Machine-learning estimates for known or invented materials

MgSAs [P4/nmm]
functional: ML-DFT (r2SCAN)
remark: without LO-TO splitting
highest Γ-point phonon frequency: 338 cm⁻¹

Br impurity in Al at T = 850 K
functional: ML-DFT (r2SCAN)
grain boundary segregation free energy: -1.6 eV